# Surrogate-model predictions

Calculations on LaPd3 on GaN(000-1) with ML-r²SCAN yield an interface energy of 1.16 J/m².

With ML-r²SCAN, we obtain for ScP on top of 6H-SiC(000-1) an interface energy of 2.11 J/m².

Calculations on Pt₃Si on top of GaSb(001) with ML-r²SCAN yield an interface energy of 0.08 J/m².

Calculations on ZrNi on top of GaSb(110) with ML-r²SCAN yield an interface energy of 0.14 J/m².

Calculations on Ta₅B₆ on top of InAlP₂(001) with ML-r²SCAN yield an interface energy of 1.44 J/m².

With ML-r²SCAN, we obtain for NbNi₃ on top of O-terminated diamond(110) an interface energy of -0.48 J/m².

Calculations on W₂B on top of CdSe(000-1) with ML-r²SCAN yield an interface energy of 1.86 J/m².

Calculations on TaNi₃ on top of c-BN(001) with ML-r²SCAN yield an interface energy of 4.01 J/m².